Neural-network predictions for materials that may not exist.

formula; space group; case; theory; formation energy [eV]
cerium manganese nitride Ce2MnN3; Immm; Va_N[0] defect, in the nitrogen-rich limit; ML-r²SCAN; 1.85
thallium tungsten oxide TlWO4; Cmmm; Va_W[0] defect, in the tungsten-rich limit; ML-r²SCAN+U; 10.55
PdZn2Al6 intermetallic; Immm; Va_Pd[0] defect, in the palladium-rich limit; ML-r²SCAN; 3.56
La4AsN2Te2; C2/m; Va_N[0] defect, in the nitrogen-rich limit; ML-r²SCAN; 0.73
GeAsSe3; R-3; Va_Ge[0] defect, in the germanium-rich limit; ML-r²SCAN+rVV10; 1.07
La2PdZrS5; Cmc21; neutral S vacancy, S-rich; ML-r²SCAN; 2.39
lanthanum silver oxide LaAgO2; P2/m; Va_Ag[0] defect, in the silver-rich limit; ML-r²SCAN+rVV10; 1.45
Zr3Nb2O; P4132; neutral Zr vacancy, Zr-rich; ML-r²SCAN; 3.01
HfNiRh2 intermetallic; P63/mmc; Va_Hf[0] defect, in the hafnium-rich limit; ML-r²SCAN; 5.15
Ag3Ga2Cd6BTe12; I-42m; Va_Te[0] defect, in the tellurium-rich limit; ML-r²SCAN+rVV10; 2.10
RbBaTaSe4; P21/m; neutral Se vacancy, Se-rich; ML-r²SCAN+rVV10; 3.70
aluminum niobium oxide AlNbO4; C2/m; Va_Al[0] defect, in the aluminum-rich limit; ML-r²SCAN; 13.06
thorium magnesium zirconium carbide ThMgZr2C4; R3m; Va_C[0] defect, in the carbon-rich limit; ML-r²SCAN; -0.30
yttrium tantalum oxide Y3TaO7; Cmcm; Va_O[0] defect, in the oxygen-rich limit; ML-r²SCAN; 6.37
YAl3In2N6; P222; neutral N vacancy, N-rich; ML-r²SCAN; 2.60
ScLaP6CCl12F2; P-1; Va_Sc[0] defect, in the scandium-rich limit; ML-r²SCAN; 9.43
nickel boride Ni2B; I4/mcm; Va_Ni[0] defect, in the nickel-rich limit; ML-r²SCAN; 1.56
YbNi3; R-3m; neutral Yb vacancy, Yb-rich; ML-r²SCAN; 2.96
MgFe2V2O8; P1; Va_O[0] defect, in the oxygen-rich limit; ML-r²SCAN+U; 4.30
hafnium tin oxide Hf7SnO16; P1; Va_Sn[0] defect, in the tin-rich limit; ML-r²SCAN+U; 10.29
calcium aluminum ruthenium boride Ca2AlRu3B4; P-4m2; Va_Al[0] defect, in the aluminum-rich limit; ML-r²SCAN; 2.37
TaO5V; Pnma; Va_O[0] defect, in the oxygen-rich limit; ML-r²SCAN; 4.39
sodium lead bismuth oxide NaPbBiO3; P21/m; Va_Bi[0] defect, in the bismuth-rich limit; ML-r²SCAN; 4.34
NiPt7; Fm-3m; neutral Ni vacancy, Ni-rich; ML-r²SCAN; 0.59
cadmium zirconium nitride CdZrN2; Pc; Va_N[0] defect, in the nitrogen-rich limit; ML-r²SCAN; 2.08
CaTiFe56As9; Cmme; neutral As vacancy, As-rich; ML-r²SCAN; 2.12
Ca5PtAu2 intermetallic; Pbam; Va_Au[0] defect, in the gold-rich limit; ML-r²SCAN; 1.89
BiHfTaO6; Pna21; neutral Hf vacancy, Hf-rich; ML-r²SCAN; 14.79
tin lead oxide Sn2PbO3; Immm; Va_O[0] defect, in the oxygen-rich limit; ML-r²SCAN; 3.57
HfAlC; P-1; neutral Al vacancy, Al-rich; ML-r²SCAN; 2.00
iron chromium oxide FeCrO3; R32; Va_O[0] defect, in the oxygen-rich limit; ML-r²SCAN; 4.69
Y2PdFe intermetallic; Pmma; Va_Fe[0] defect, in the iron-rich limit; ML-r²SCAN; 0.43